# Properties predicted by machine learning for known or invented materials (not simulated directly)

WRh on top of amorphous HfSiO4 was studied in ML-r2SCAN meta-GGA (remark: a learned potential made the glass; this method failed a lab check), where its effective work function of the metal on the dielectric equals 4.57 eV. Within ML-r2SCAN meta-GGA, SrRhIn4Ru2 (P4/mmm) is found to have a compression modulus of 96 GPa. Within ML-HSE06 hybrid DFT, amorphous Se26As21S53 (remark: a learned potential made the glass) is found to have a predicted band gap (tail states excluded) of 2.60 eV. Zr3Ge2 (Pmma) was studied in ML-r2SCAN meta-GGA, where its formation enthalpy equals -0.86 eV atom⁻¹.